{"formula": "glassy Zr₁₂.₅Al₈.₄Hf₆.₇Ta₆.₁O₆₆.₃", "xc": "ML-r2SCAN meta-GGA", "remark": "a learned potential made the glass", "static dielectric constant": 18.2}
{"formula": "Tm3B5O12", "sg": "Pmna", "case": "interstitial H, in the growth that favours it most", "xc": "ML-r2SCAN with HSE06 band edges", "remark": "further charges may be stable", "midgap formation energy [eV]": 1.81}
{"formula": "LaO₄PbRh", "sg": "I4mm, tetragonal", "xc": "ML-HSE06 hybrid DFT", "estimated band gap E_g [eV]": 0.92}
{"formula": "N₃ScY₂", "sg": "I4/mmm, tetragonal", "xc": "ML-r2SCAN meta-GGA", "shear modulus [GPa]": 131}
{"formula": "OSe", "sg": "P3121", "xc": "ML-r2SCAN+rVV10", "shear modulus [GPa]": 12.0}
{"formula": "AgCuLaMg", "sg": "F-43m, cubic", "case": "V_La migration, path: the easiest", "xc": "ML-r2SCAN on a learned potential's paths", "E_mig [eV]": 0.54}
{"formula": "C₃FeIn₂Se", "sg": "Amm2, orthorhombic", "xc": "ML-r2SCAN+rVV10", "incompressibility [GPa]": 72}
{"formula": "MgSe₀.₃₁₂₅S₀.₆₈₇₅–Ge₀.₃₄₃₇₅Si₀.₆₅₆₂₅ heterointerface, (110) orientation, at the in-plane lattice constant of Ge", "xc": "ML-HSE06 + SOC", "remark": "this method failed a lab check", "band offset VBM(first layer) − VBM(second layer) [eV]": -2.23}
{"formula": "Y₃Si₅/GaN(0001)", "xc": "ML-r2SCAN with HSE06 band edges", "remark": "this method failed a lab check", "E_c − E_F at the interface [eV]": 0.61}
{"formula": "Ta with Au in solid solution (900 K)", "xc": "ML-r2SCAN meta-GGA", "Gibbs energy of GB segregation [eV]": -0.52}
{"formula": "(Cs,Nb)O_x-inserted amorphous SiO₂/HfO₂ (inserted cations: 75% Cs, 25% Nb)", "xc": "ML-r2SCAN meta-GGA", "remark": "a learned potential made the glass; this method failed a lab check; the HfO2 is largely crystalline", "threshold voltage shift [V]": -1.732}
{"formula": "CaGaIrZn", "sg": "Amm2, orthorhombic", "case": "(015) face", "xc": "ML-r2SCAN meta-GGA", "E_vac − E_F [eV]": 3.50}